ML-r²SCAN gives a (110) slab of TiCo<sub>4</sub>Rh (F-43m) a γ<sub>surf</sub> of 2.5 J/m^2. ML-r²SCAN gives a dilute Ru solute in Cr (Im-3m) a solution enthalpy referenced to the pure solute element of 0.4 eV.